Machine-learning estimates, not calculations

## zincblende InP (space group F-43m), defect pair of a W dopant on an In site and a Zn dopant on an In site
estimated DFT-HSE06 results
E_b (positive if bound) for W_In^{2+} + Zn_In^{-} -> (W_In-Zn_In)^{+}: 0.59 eV

## wurtzite GaN (space group P6_3mc), defect pair of a Ge dopant on a Ga site and a Li interstitial
surrogate DFT-HSE06 results
E_b (positive if bound) for Fermi energy at the valence band edge: -0.48 eV

## HfSiO4 (space group I4_1/amd), defect pair of a Ta dopant on a Si site and a Cu interstitial
ML-estimated DFT-HSE06 results
E_b (positive if bound) for Ta_Si^{3-} + Cu_i^{-} -> (Ta_Si-Cu_i)^{4-}: 0.65 eV

## monoclinic HfO2 (space group P21/c), Ba on Hf's site next to interstitial O
ML-DFT-HSE06 results
E_b (positive if bound) for Ba_Hf^{0} + O_i^{+} -> (Ba_Hf-O_i)^{+}: 1.53 eV

## beta-Si3N4 (space group P6_3/m), defect pair of an O dopant on a N site and a Ta dopant on a Si site
estimated DFT-HSE06 results
E_b (positive if bound) for O_N^{3-} + Ta_Si^{-} -> (O_N-Ta_Si)^{4-}: 1.35 eV

## diamond cubic Si (space group Fd-3m), interstitial Na next to interstitial Na
ML-estimated DFT-HSE06 results
E_b (positive if bound) for neutral defects: -0.03 eV

## wurtzite ZnO (space group P63mc), Ba on Zn's site next to Sn on Zn's site
ML-estimated DFT-HSE06 results
E_b (positive if bound) for Fermi energy at the valence band edge: 0.08 eV

## monoclinic Ga2O3, defect pair of an O monovacancy and a Mn interstitial
ML-estimated DFT-HSE06 results
E_b (positive if bound) for neutral defects: 0.59 eV

## zincblende GaAs (space group F-43m), defect pair of a Cl dopant on an As site and a Li dopant on a Ga site
surrogate DFT-HSE06 results
E_b (positive if bound) for Cl_As^{2+} + Li_Ga^{2-} -> (Cl_As-Li_Ga)^{0}: 2.01 eV

## HfZrO4 (space group Pc), defect pair of a Ca dopant on a Hf site and a F interstitial, atomically ordered alloy
estimated DFT-HSE06 results
E_b (positive if bound) for neutral defects: 1.39 eV

## alpha-quartz SiO2 (space group P3221), Sn on Si's site next to interstitial N
surrogate DFT-HSE06 results
E_b (positive if bound) for Sn_Si^{0} + N_i^{-} -> (Sn_Si-N_i)^{-}: 0.67 eV

## 2H-WS2 (space group P6_3/mmc), defect pair of a Mo dopant on a W site and a Nb dopant on a W site
surrogate DFT-HSE06 results
E_b (positive if bound) for Mo_W^{0} + Nb_W^{-} -> (Mo_W-Nb_W)^{-}: -0.17 eV

## 3C-SiC (space group F-43m), defect pair of a Mn dopant on a Si site and a S dopant on a Si site
ML-estimated DFT-HSE06 results
E_b (positive if bound) for Mn_Si^{-} + S_Si^{+} -> (Mn_Si-S_Si)^{0}: 0.96 eV

## 2H-MoS2 (space group P6_3/mmc), defect pair of a Na dopant on a Mo site and a Li interstitial
surrogate DFT-HSE06 results
E_b (positive if bound) for Fermi energy at the conduction band edge: 1.43 eV

## h-BN, defect pair of a Ge dopant on a B site and a Cu interstitial
ML-estimated DFT-HSE06 results
E_b (positive if bound) for Ge_B^{+} + Cu_i^{+} -> (Ge_B-Cu_i)^{2+}: -0.76 eV